Estimated by a model fitted to DFT

crystal & functional & work of separation per unit area [J/m2] \\
\hline
ScSb (100) (Fm$\bar{3}$m) on a LaRh$_2$ (100) (Fd$\bar{3}$m) substrate & ML-estimated r²SCAN+rVV10 & 2.14 \\